Predictions of a model fitted to DFT

Compound, Space group, Theory, CBM effective mass [m_e]
HfPo2O6, P42/mnm, ML-r2SCAN, 0.62